Estimates, from a fitted model

For each compound: ML-estimated formation enthalpy [eV/atom]; ML-estimated highest phonon frequency [cm⁻¹]; ML-estimated thermal conductivity [W/(m K)]; ML-estimated rigidity [GPa]; ML-estimated linear thermal expansivity [10⁻⁶/K]
orthorhombic AuCsO2 (Pmmm) | -0.90 662 2.4 12 24
SrMgPb2O6 | -1.88 628 2.4 61 10
OsBr4 (osmium(IV) bromide) | -0.31 288 1.4 7.4 29
tetragonal Ga5LiTe8 (P-42m) | -0.54 321 2.3 16 11
SrRbN | -0.33 377 1.9 13 21
Mn0.98N0.91O0.02 | -0.44 513 23 110 11
NbAg | 0.13 212 44 55 11
ZnK2O2 | -1.60 569 2.5 19 21
Ru2O3 (ruthenium sesquioxide) | -1.00 653 26 90 7.2
Ir2Ta | -0.60 211 18 150 6.3
YbRu | -0.29 197 31 39 12
TaLi2Cl6 | -1.80 376 1.1 10 30
H3Bi | 0.28 2408 4.1 7.4 25
Pb2CrS5 | -0.52 469 1.0 15 18
In0.63Pd1.37 | -0.58 207 42 41 15
Na2H2SO5 | -1.72 2733 1.6 16 26
MnH4SO6 | -1.45 3207 1.6 18 19
Mo5La2Na2K6O22 | -2.44 918 1.6 21 24
NbIn1.5Cu0.5 | -0.12 251 20 69 11
Pd2SnCl8 | -0.85 373 1.4 7.7 24
CrKSe2O8 | -1.35 932 2.6 21 21
GaF | -1.82 330 6.7 19 25
BeSeO4 (beryllium selenate) | -1.54 983 11 29 17
Mn4P2O9 | -2.42 1080 2.9 43 9
Tb3Yb3S7 | -2.35 273 2.0 41 12
Pb2Sc2O7 | -2.28 713 2.3 79 10
BaTl2O4 | -1.50 564 1.8 36 12
Ca4KB3N6 | -1.23 1764 4.2 41 12
Rb0.4La0.6O2 | -2.28 868 2.0 30 23
Tc2CoRb4F15 | -2.68 624 1.1 13 26
Be3P2 (triberyllium diphosphide) | -0.49 677 20 75 9
Hf2V | -0.05 227 13 32 7.6